Calculated results with some random noise added

compound  symmetry  system  functional  remark  result
IGZO  P2/m  interstitial O adjacent to interstitial O, chemically ordered alloy  approximate HSE06 hybrid DFT  -  (2+/0) thermodynamic transition level above the valence band edge 1.18 eV
HZO  Pc  Sr substituting for Hf adjacent to an O-site vacancy, chemically ordered alloy  approximate HSE06 hybrid DFT  -  (2-/4-) thermodynamic transition level above the valence band edge 5.61 eV
corundum (alumina)  -  C substituting for O adjacent to N substituting for O  approximate HSE06 hybrid DFT  -  acceptor ionization energy (0/-) 4.26 eV
4H-silicon carbide  -  C-site vacancy adjacent to H at an interstitial site  approximate HSE06 hybrid DFT  -  (+/0) thermodynamic transition level above the valence band edge 1.99 eV
monoclinic HfO2  P21/c  F on O's site next to Sr on Hf's site  approximate HSE06 hybrid DFT  the host may rearrange around F_O–Sr_Hf(+2); a lower state of F_O–Sr_Hf(+2) may be missing; the host may rearrange around F_O–Sr_Hf(+1)  (2+/+) thermodynamic transition level above the valence band edge 0.2 eV
germanium  -  monovacancy adjacent to O at an interstitial site  approximate HSE06 hybrid DFT  -  acceptor ionization energy (0/-) 0.21 eV
monoclinic ZrO2  P21/c  interstitial F next to interstitial F  approximate HSE06 hybrid DFT  the host may rearrange around F_i–F_i(0)  (0/2-) thermodynamic transition level above the valence band edge 2.56 eV
boron nitride  F-43m  C substituting for N adjacent to C substituting for N  approximate HSE06 hybrid DFT  -  (-/2-) thermodynamic transition level above the valence band edge 2.38 eV
wurtzite AlN  P63mc  N vacancy  approximate HSE06 hybrid DFT  -  (2+/+) thermodynamic transition level above the valence band edge 1.32 eV